Surrogate-model predictions

With ML-r2SCAN+rVV10, we obtain for hexagonal LiPd(10-11) on a cubic FeCo(110) substrate a work per unit area to separate the interface into two free surfaces of 2.79 J/m². With ML-r2SCAN+rVV10, we obtain for tetragonal TiAl(110) on a rhombohedral NaInSe2(10-14) substrate (remark: this method failed a lab check: work of separation) a work per unit area to separate the interface into two free surfaces of 1.55 J/m². With ML-r2SCAN+rVV10, we obtain for tetragonal Ba2ZnN2(101) on a tetragonal ZrO2(100) substrate a work per unit area to separate the interface into two free surfaces of 0.97 J/m². With ML-r2SCAN+rVV10, we obtain for cubic CaF2(111) on a tetragonal CaMoO4(112) substrate a work per unit area to separate the interface into two free surfaces of 0.72 J/m². Calculations on cubic TbNiSb(110) on a tetragonal HfSiO4(101) substrate with ML-r2SCAN+rVV10 yield a work per unit area to separate the interface into two free surfaces of 1.84 J/m². With ML-r2SCAN+rVV10, we obtain for cubic Ag(111) on a trigonal ZrSe2(0001) substrate (remark: this method failed a lab check: work of separation) a work per unit area to separate the interface into two free surfaces of 0.81 J/m². With ML-r2SCAN+rVV10, we obtain for hexagonal Zr3Al3C5(0001) on a tetragonal Sr3Ti2O7(001) substrate (remark: this method failed a lab check: work of separation) a work per unit area to separate the interface into two free surfaces of 1.5 J/m². Calculations on R-3m PtCoO2(01-12) on P63/mmc Zn(0001) with ML-r2SCAN+rVV10 yield a work per unit area to separate the interface into two free surfaces of 1.6 J/m². With ML-r2SCAN+rVV10, we obtain for cubic CoAl(110) on a hexagonal ScB2(10-11) substrate a work per unit area to separate the interface into two free surfaces of 3.58 J/m². Calculations on cubic TbZn(100) on a tetragonal TaO2(100) substrate with ML-r2SCAN+rVV10 yield a work per unit area to separate the interface into two free surfaces of 2.65 J/m². With ML-r2SCAN+rVV10, we obtain for cubic Ca4Al6O13(100) on a rhombohedral Ba2BiSbO6(01-12) substrate a work per unit area to separate the interface into two free surfaces of 1.12 J/m². With ML-r2SCAN+rVV10, we obtain for hexagonal GaN(11-20) on a cubic KCl(110) substrate a work per unit area to separate the interface into two free surfaces of 0.49 J/m². Calculations on P63/mmc PdTe(10-10) on Pnma SrNbO3(100) with ML-r2SCAN+rVV10 yield a work per unit area to separate the interface into two free surfaces of 1.55 J/m². Calculations on cubic YPt2(111) on a tetragonal ZrO2(100) substrate with ML-r2SCAN+rVV10 (remark: this method failed a lab check: work of separation) yield a work per unit area to separate the interface into two free surfaces of 2.1 J/m². With ML-r2SCAN+rVV10, we obtain for R-3m Ca2PI(10-14) on P-3m1 PtS2(0001) a work per unit area to separate the interface into two free surfaces of 0.5 J/m². Calculations on P6/mmm LaZn5(10-10) on Pmc21 AlGaN2(100) [wurtzite (11-20)] with ML-r2SCAN+rVV10 (remark: this method failed a lab check: work of separation) yield a work per unit area to separate the interface into two free surfaces of 2 J/m². Calculations on trigonal CaZn2P2(10-11) on a monoclinic GdNbO4(110) substrate with ML-r2SCAN+rVV10 yield a work per unit area to separate the interface into two free surfaces of 0.77 J/m². With ML-r2SCAN+rVV10, we obtain for cubic GeTe(110) on an orthorhombic MgTe2O5(110) substrate a work per unit area to separate the interface into two free surfaces of 0.4 J/m². Calculations on monoclinic Ga2O3(100) on a tetragonal SnO2(100) substrate with ML-r2SCAN+rVV10 yield a work per unit area to separate the interface into two free surfaces of 0.41 J/m². Calculations on rhombohedral Sr2NBr(10-14) on an orthorhombic BaCu2Se2(001) substrate with ML-r2SCAN+rVV10 yield a work per unit area to separate the interface into two free surfaces of 1.27 J/m². Calculations on cubic Pt(111) on a tetragonal AgTcO4(112) substrate with ML-r2SCAN+rVV10 (remark: this method failed a lab check: work of separation) yield a work per unit area to separate the interface into two free surfaces of 1.03 J/m². With ML-r2SCAN+rVV10, we obtain for cubic CaS(100) on a trigonal MgBe2N2(10-11) substrate a work per unit area to separate the interface into two free surfaces of 0.47 J/m². Calculations on Cmcm Hf3AlN(001) on C2/c LaNbO4(110) with ML-r2SCAN+rVV10 (remark: this method failed a lab check: work of separation) yield a work per unit area to separate the interface into two free surfaces of 1.37 J/m². Calculations on Pnma NaMgF3(010) on Fm-3m NaCl(110) with ML-r2SCAN+rVV10 yield a work per unit area to separate the interface into two free surfaces of 0.55 J/m². Calculations on orthorhombic Hf3AlN(021) on a cubic RuAl(100) substrate with ML-r2SCAN+rVV10 yield a work per unit area to separate the interface into two free surfaces of 6.34 J/m². Calculations on orthorhombic NiB(010) on a tetragonal K2MgH4(001) substrate with ML-r2SCAN+rVV10 (remark: this method failed a lab check: work of separation) yield a work per unit area to separate the interface into two free surfaces of 0.53 J/m². With ML-r2SCAN+rVV10, we obtain for cubic RuTe2(111) on a rhombohedral SmSI(0001) substrate a work per unit area to separate the interface into two free surfaces of 0.22 J/m². Calculations on Fm-3m Pb(111) on P6322 Ni3N(10-11) with ML-r2SCAN+rVV10 yield a work per unit area to separate the interface into two free surfaces of 2.81 J/m². With ML-r2SCAN+rVV10, we obtain for tetragonal Sr2Nb5O9(001) on a hexagonal ThNi2(10-11) substrate a work per unit area to separate the interface into two free surfaces of 1.68 J/m². Calculations on hexagonal ZrTe(10-10) on a hexagonal Zn(0001) substrate with ML-r2SCAN+rVV10 yield a work per unit area to separate the interface into two free surfaces of 0.56 J/m². Calculations on Co(0001) on NiSi(011) with ML-r2SCAN+rVV10 (remark: this method has passed no lab check, and failed one on pairs that react) yield a reversible work per unit area to separate the interface into two free surfaces of 3.53 J/m². With ML-r2SCAN+rVV10, we obtain for cubic BN(110) on an orthorhombic MoO3(100) substrate a work per unit area to separate the interface into two free surfaces of 0.87 J/m².